Estimates from a network trained on simulations for real and hypothetical materials (not calculations):

SrWON2 in Pc | ML-DFT-HSE06 | estimated band gap: 1.65 eV
KYO2 in R-3m, (10-14) surface | ML-r2SCAN+rVV10 | ionization potential: 4.07 eV
β-In0.25Ga1.75O3/β-Al1.25Ga0.75O3 heterostructure (substrate: β-Al1.25In0.25Ga0.5O3(−201)) | an ML model of a dielectric-dependent hybrid + SOC (remark: this method failed a lab check) | electron barrier from the first layer into the second: 1.13 eV
amorphous Ge17Si7Te65Se11 | an ML model of a learned potential | density: 4.96 g/cm³
Cu5Cr(TiO4)6 in R3 | ML-r2SCAN+U | bulk modulus: 187 GPa
Ba3AlSb3(100) in Cmce | ML-DFT-r2SCAN | ionization potential: 3.34 eV
GaSiBi5S8 in Fm-3m | ML-r2SCAN+rVV10 | shear modulus: 16.5 GPa
MgTi2Ag2SnSe7S2(010) in Pc | ML-r2SCAN+rVV10 | ionization potential: 5.50 eV